Estimated by a model fitted to DFT

{"formula": "diamond (C)", "case": "complex of Pt at a C site and an O atom at an interstitial site", "xc": "surrogate HSE06", "binding energy for E_F pinned at the conduction band's bottom [eV]": 0.45}